Mg2InGaAg2 (C2/m) | ML-r2SCAN | interband imaginary permittivity ε″ at 2 eV 24
Y2CaPtO6 (P21/c) | ML-r2SCAN | estimated direct gap Eg^dir 2.7 eV
C2H4K2Br2O5 (P21/c) | ML-r²SCAN+rVV10 shifted to the HSE06 gap | long-wavelength birefringence 0.13
Pd8Cu2As (P4/mmm) | ML-r2SCAN | interband imaginary permittivity ε″ at 2 eV 18